# Values estimated by a neural network for known or invented materials

When orthorhombic Mg₆NZn₆ (Immm, no. 71) is calculated with ML-r²SCAN, the elastic constant (C13) is 38 GPa.

We ran ML-r²SCAN on Na3(PO4)2 (P-1) and found that its elastic constant (C13) is 28 GPa.

We ran ML-r²SCAN on orthorhombic PtRh₆Ta₅ (Immm, no. 71) and found that its elastic constant (C13) is 198 GPa.

We ran ML-r²SCAN on orthorhombic MnRh₆Zn₅ (Cmmm, no. 65) and found that its elastic constant (C13) is 158 GPa.

We ran ML-r²SCAN on Mo4AgMg5 (P4/mmm) and found that its elastic constant (C13) is 64 GPa.

We ran ML-r²SCAN on orthorhombic Mn₃Zr (Imm2, no. 44) and found that its elastic constant (C13) is 34 GPa.

When BaGaNb2O8 (P-1) is calculated with ML-r2SCAN+U, the elastic constant (C13) is 42 GPa.

We ran ML-r²SCAN on orthorhombic Au₄BFe₈MnTa₃ (Pnnm, no. 58) and found that its elastic constant (C13) is 125 GPa.

We ran ML-r²SCAN on tetragonal Al₁₃Ca₈GePd₈ (I4/mmm, no. 139) and found that its elastic constant (C13) is 48 GPa.

We ran ML-r²SCAN on hexagonal Ga₅Mg₆ (P6₃/mmc, no. 194) and found that its elastic constant (C13) is 34 GPa.

When hexagonal AuBaGa (P6₃/mmc, no. 194) is calculated with ML-r²SCAN, the elastic constant (C13) is 31 GPa.

We ran ML-r²SCAN on hexagonal AgSnY (P6̄m2, no. 187) and found that its elastic constant (C13) is 45 GPa.

When hexagonal BiCa₂Cu₂Sb₁₉Zr₁₁ (P6̄m2, no. 187) is calculated with ML-r²SCAN, the elastic constant (C13) is 40 GPa.

We ran ML-r2SCAN+U on monoclinic FeGaHKO₉P₂ (P2₁/c, no. 14) and found that its elastic constant (C13) is 38 GPa.

When monoclinic Rh₄TaTi₃ (Pc, no. 7) is calculated with ML-r²SCAN, the elastic constant (C13) is 168 GPa.

When orthorhombic CrGaSe₃ (Cmc2₁, no. 36) is calculated with ML-r2SCAN+rVV10, the elastic constant (C13) is 21 GPa.

We ran ML-r²SCAN on orthorhombic GeMgRh₂ (Pmma, no. 51) and found that its elastic constant (C13) is 131 GPa.

When Zr2TaNi (P4/mmm) is calculated with ML-r²SCAN, the elastic constant (C13) is 114 GPa.

When orthorhombic Bi₃LaS₆ (Fmmm, no. 69) is calculated with ML-r2SCAN+rVV10, the elastic constant (C13) is 43 GPa.

When monoclinic Ag₂In₅SmTe₁₀ (C2, no. 5) is calculated with ML-r2SCAN+rVV10, the elastic constant (C13) is 21 GPa.

When orthorhombic Np₃ScSi₉Ti (Aem2, no. 39) is calculated with ML-r²SCAN, the elastic constant (C13) is 52 GPa.

When hexagonal AuSb₂Y₆ (P6̄2m, no. 189) is calculated with ML-r²SCAN, the elastic constant (C13) is 46 GPa.

We ran ML-r²SCAN on TiBiSb (Fmmm) and found that its elastic constant (C13) is 50 GPa.

When monoclinic Ca₃Pd₂Sr₄ (C2/m, no. 12) is calculated with ML-r²SCAN, the elastic constant (C13) is 11 GPa.